Properties predicted by machine learning for known or invented materials:

compound & symmetry & system & method & remark & result \\
\hline
Al$_2$O$_3$-La$_2$O$_3$-SiO$_2$ glass (31.5 mol% Al$_2$O$_3$ and 26 mol% La$_2$O$_3$, balance SiO$_2$) & - & - & ML-r2SCAN with HSE06's shift & a learned potential made the glass; this method failed a lab check & predicted Tauc gap energy E$_T$ 6.3 eV \\
VCuO$_4$ & Cmcm & - & ML-r2SCAN+U+rVV10 & - & predicted bandgap energy 0.7 eV \\
CrSi$_2$N$_4$(10$\bar{1}$0) slab & P6$_3$/mmc & - & ML-r2SCAN+rVV10 & - & E$_{vac}$ − E$_{VBM}$ 5.2 eV \\
Cd(0001)/Si$_2$N$_2$O(110) & - & - & ML-r2SCAN+rVV10 with HSE06 band edges & - & electron barrier height 4.1 eV \\
amorphous La68Al20Si12 oxide & - & - & ML-DFT-r2SCAN & a learned potential made the glass & predicted band gap (tail states included) 4.1 eV \\
Ca$_2$Ba$_4$Ge$_3$Se$_{12}$ & Cmcm & point defect Vac$_{\mathrm{Se}}$, optimal growth conditions for forming the defect & ML-r2SCAN with HSE06 band edges & further charges may be stable & formation energy with the Fermi level at midgap 0.9 eV \\
Ca2SiO4 & C2/c & - & ML-DFT-r2SCAN & - & bulk modulus B 100 GPa \\
Al$_2$O$_3$-SrO-GeO$_2$ glass (36.1 mol% SrO and 13.5 mol% GeO$_2$, balance Al$_2$O$_3$) & - & - & ML-DFT-HSE06 & a learned potential made the glass & predicted band gap (tail states included) 5.0 eV \\
β-Sc$_{1.25}$In$_{0.75}$O$_3$/β-Ga$_2$O$_3$ heterojunction on a ($\bar{2}$01) β-Al$_{1.25}$In$_{0.5}$Ga$_{0.25}$O$_3$ substrate & - & - & an ML model of a dielectric-dependent hybrid + spin-orbit coupling & this method failed a lab check & conduction band offset E$_c$(β-Ga$_2$O$_3$) − E$_c$(β-In$_{0.75}$Sc$_{1.25}$O$_3$) -0.9 eV \\
Co$_5$InBa$_2$AsO$_{13}$ & P2$_1$ & - & ML-r2SCAN+U & - & enthalpy of formation -1.7 eV per atom \\
Si$_{0.58}$Y$_{0.3}$Al$_{0.12}$O$_{0.93}$N$_{0.57}$ glass & - & - & ML-DFT-HSE06 & a learned potential made the glass & predicted band gap (tail states included) 4.4 eV \\
Cu(111) on Hf-ended SrHfO3(010) (orthorhombic perovskite structure) & - & - & ML-r2SCAN+rVV10 with HSE06 band edges & - & electron barrier height 2.6 eV \\
NaNO$_3$(0001) deposited on Ag$_5$SbS$_4$(110) & - & - & ML-r2SCAN+rVV10 with HSE06 band edges & - & valence band offset E$_v$(NaNO$_3$) − E$_v$(Ag$_5$SbS$_4$) -2.1 eV \\
Rh$_2$Si contact to AlN(0001) & - & - & ML-r2SCAN with HSE06 band edges & this method failed a lab check & electron barrier height 2.7 eV \\
NiAl(110) on SiO2(111) (α-cristobalite structure) & - & - & ML-r2SCAN+rVV10 with HSE06 band edges & - & electron barrier height 4.5 eV \\
Bi$_{10}$Al$_2$Zr$_7$Pr$_5$(0 1 0) slab & Pmm2 & - & ML-r2SCAN+rVV10 & - & work function 3.9 eV \\